Estimates, from a fitted model

Columns: ML-estimated modulus of compression [GPa]; ML-estimated Hill shear modulus [GPa]; ML-estimated formation energy [eV/atom]; ML-estimated Debye temperature [kelvins]; ML-estimated volume per atom V₀ [Å³]
RbPN₂: 89 49 -0.8 448 14.5
NBrO3: 11.8 6.9 -0.06 184 16.1
EuPd₂.₉₁Ni₀.₀₉B₀.₃₂ (Pm3̄m): 128 42 -0.65 224 16.7
ZnCl₂O₆: 20.9 13 -0.42 272 14.3
ZrP₃: 111 63 -0.8 465 17.1
CoFS: 77 43 -1.3 380 13.7
TaB₁₂: 254 200 -0.16 861 7.5
MgDySb (P6₃/mmc): 58 39 -0.8 271 25